# Properties predicted by machine learning for materials that may not exist

Task: estimate the ML-r2SCAN+rVV10 result for melt-quenched amorphous Si-K-O-N (cation ratio Si:K = 89:11, N/(N+O) = 0.5) (remark: a learned potential made the glass).
Answer: formation energy per atom (E_form) -1.90 eV/atom

Task: estimate the ML-HSE result for RbInZrF6 (space group P-31c).
Answer: estimated band-gap energy 5.02 eV

Task: estimate the ML-r2SCAN+rVV10 result for monolayer HfSe2 on CoSi2(111).
Answer: unrelaxed work of separation W_sep 0.53 J m-2

Task: estimate the ML-r2SCAN+rVV10 result for NbN(110) with an Ir(001) overlayer (remark: this method failed a lab check).
Answer: work of separation W_sep 4.62 J m-2